Output of a DFT surrogate:

According to ML-r²SCAN+U, the manganese rhodium fluoride MnRh2F8 [I-42m, #121] (at 300 K) has a κL at 100 nm grain size of 3.29 W m⁻¹ K⁻¹.
At the ML-r2SCAN level, Zr4MnFeBC [P-1, #2] shows a ρ·λ of 32.7 ×10⁻¹⁶ Ω m².